The following values are all machine-learning estimates of the named functional's results, rather than calculations or measurements. Some random noise has been added.

Note on a single C atom replacing Cd adjacent to Sc substituting for Cd in CdTe (F-43m): pair stabilization energy (energy saved by combining two neutral defects into a neutral complex) with ML-predicted HSE06 is about 0.4 eV.
Turning to rock salt-type LiF(110) coated with Cu(111), with H impurities at 9.0e14 cm⁻² at the boundary (remark: this method failed a lab check: a work of adhesion's change between two substrates), the ML-predicted r2SCAN+rVV10 relaxed interfacial work of separation amounts to 0.4 J/m2.
Result for interstitial F at the interface of Si(001) with an overlayer of amorphous Ga0.7La0.3O1.5 (remark: an idealized interface; a learned potential made the glass), ML-predicted r2SCAN level, bulk-to-interface segregation energy: -1.5 eV.
The ML-predicted HSE06 number for the neutral binding energy (referenced to the two isolated neutral defects, positive if pairing is favoured) of germanium containing an extra vanadium atom between lattice sites and the Pt-on-Ge substitution as nearest neighbours is about 1.8 eV.
Using ML-predicted r2SCAN+rVV10, we find that the relaxed separation energy per unit area for the interface between In(101) and baddeleyite-type ZrO2(111) containing Al at 0.81 monolayer coverage (remark: this method failed a lab check: a work of adhesion's change between two substrates) is about 1.28 J/m².
Estimated binding energy (drop in energy from two distant neutral defects to one neutral pair) for a single Pd interstitial in the first coordination shell of substitutional Cd on the Mg site in rock-salt MgO (ML-predicted HSE06): 1.1 eV.
